Estimates for ideal, clean interfaces

{"compound": "I4/mcm W5Si3(101) on Fdd2 PtF4(010)", "method": "surrogate r2SCAN+rVV10", "remark": "this method failed a lab check: work of separation", "interfacial work of separation [J m⁻²]": 4.52}
{"compound": "Ag(001) on SiO2(100) (rutile structure)", "method": "surrogate r2SCAN+rVV10", "remark": "this method failed a lab check: a work of adhesion's change between two substrates", "interfacial work of separation [J m⁻²]": 0.47}
{"compound": "tetragonal Zr₂Si(101) grown on hexagonal Pt₂Ge(101̄0)", "method": "surrogate r2SCAN+rVV10", "interfacial work of separation [J m⁻²]": 4.36}
{"compound": "Fd-3m ZrMo2(110) on R-3c LaAlO3(11-20)", "method": "surrogate r2SCAN+rVV10", "remark": "this method failed a lab check: work of separation", "interfacial work of separation [J m⁻²]": 2.44}
{"compound": "Im-3m Ta(110) on R-3m CsICl2(10-11)", "method": "surrogate r2SCAN+rVV10", "remark": "this method failed a lab check: work of separation", "interfacial work of separation [J m⁻²]": 2.32}
{"compound": "trirutile ZnSb₂O₆(100) grown on orthorhombic BaCl₂(100)", "method": "surrogate r2SCAN+rVV10", "interfacial work of separation [J m⁻²]": 0.82}
{"compound": "hexagonal InGaO₃(0001) grown on orthorhombic PtF₄(110)", "method": "surrogate r2SCAN+rVV10", "interfacial work of separation [J m⁻²]": 1.73}
{"compound": "hexagonal Cr₂AlC(101̄0) grown on hexagonal CrSb(101̄0)", "method": "surrogate r2SCAN+rVV10", "interfacial work of separation [J m⁻²]": 1.35}
{"compound": "L12 VIr₃(110) grown on hexagonal Na₃Sb(0001)", "method": "surrogate r2SCAN+rVV10", "remark": "this method failed a lab check: work of separation", "interfacial work of separation [J m⁻²]": 1.7}
{"compound": "TiO₂(101) (I4₁/amd) grown on hexagonal GaN(112̄0)", "method": "surrogate r2SCAN+rVV10", "interfacial work of separation [J m⁻²]": 0.94}
{"compound": "α-Al(100) grown on hexagonal AlB₂(101̄1)", "method": "surrogate r2SCAN+rVV10", "interfacial work of separation [J m⁻²]": 2.06}
{"compound": "orthorhombic SrBi₂Ta₂O₉(100) grown on antiperovskite K₃OI(100)", "method": "surrogate r2SCAN+rVV10", "interfacial work of separation [J m⁻²]": 1.95}
{"compound": "ε-Cu₁₅Si₄(100) grown on cubic RhSi(100)", "method": "surrogate r2SCAN+rVV10", "interfacial work of separation [J m⁻²]": 2.85}
{"compound": "trigonal SrMg₂Sb₂(0001) grown on rhombohedral Te₄O₉(0001)", "method": "surrogate r2SCAN+rVV10", "interfacial work of separation [J m⁻²]": 0.93}
{"compound": "Pt3Sn(111) on BiOCl(001) (matlockite structure)", "method": "surrogate r2SCAN+rVV10", "remark": "this method failed a lab check: a work of adhesion's change between two substrates", "interfacial work of separation [J m⁻²]": 0.37}
{"compound": "Fddd TiGe2(010) on Fm-3m CoSi2(111)", "method": "surrogate r2SCAN+rVV10", "interfacial work of separation [J m⁻²]": 2.21}
{"compound": "cubic GaSb(110) grown on α-GaGeTe(0001)", "method": "surrogate r2SCAN+rVV10", "interfacial work of separation [J m⁻²]": 0.19}
{"compound": "cubic LiI(100) grown on cubic AlP(110)", "method": "surrogate r2SCAN+rVV10", "interfacial work of separation [J m⁻²]": 0.37}
{"compound": "TaN(101̄0) (P6̄m2) grown on hexagonal Nb₂AlC(0001)", "method": "surrogate r2SCAN+rVV10", "interfacial work of separation [J m⁻²]": 4.1}
{"compound": "Pm-3m LuPd(111) on Fm-3m Na2Se(111)", "method": "surrogate r2SCAN+rVV10", "remark": "this method failed a lab check: work of separation", "interfacial work of separation [J m⁻²]": 1.14}
{"compound": "α-Al(100) grown on orthorhombic FeAl₆(001)", "method": "surrogate r2SCAN+rVV10", "interfacial work of separation [J m⁻²]": 1.87}
{"compound": "hexagonal HfB₂(101̄1) grown on hexagonal Hf₃Al₃C₅(0001)", "method": "surrogate r2SCAN+rVV10", "interfacial work of separation [J m⁻²]": 3.17}
{"compound": "cubic AuZn(110) grown on bcc Na(110)", "method": "surrogate r2SCAN+rVV10", "interfacial work of separation [J m⁻²]": 1.37}
{"compound": "Fm-3m AgCl(110) on Cmc21 Bi2GeO5(100)", "method": "surrogate r2SCAN+rVV10", "interfacial work of separation [J m⁻²]": 0.86}